Surrogate-model predictions for real and hypothetical materials (not calculations).

amorphous As36Ga8Se39Te17 was studied in ML-r²SCAN+rVV10 (remark: a learned potential made the glass), where its modulus of elasticity equals 19.5 GPa.
glassy La₀.₅₁Ti₀.₂₅Zr₀.₂₄O₀.₇₃₂N₀.₆₇₅ was studied in ML-r²SCAN+rVV10 (remark: a learned potential made the glass), where its modulus of elasticity equals 96 GPa.
The (131) surface plane of orthorhombic RuCo₂Zr₃ (space group Cmmm) was studied in ML-PBEsol, where its electron work function equals 4.04 eV.
orthorhombic SnAlZnN₃ (space group Pnnm) was studied in ML-r2SCAN, where its compression modulus equals 168 GPa.
tetragonal RuNbLaGe₂ (space group I4̄m2) was studied in ML-r2SCAN, where its estimated band gap equals 0.00 eV.
La on Hg's site in Ag6SnHg3Ge7S18 (space group P2) (in the growth that favours it most) was studied in ML-r²SCAN with HSE06 band edges (remark: further charges may be stable), where its defect formation energy E^f for a mid-gap Fermi level equals 1.16 eV.
Within ML-r2SCAN, paired Hg-on-In and In-on-Hg antisites in cubic In₂Hg (space group Fm3̄m) (charge: 0) is found to have a close anti-site pair energy of 0.28 eV.
The (0001) surface of CaCoPdRh2W (space group P3) was studied in ML-r2SCAN, where its electron work function equals 2.88 eV.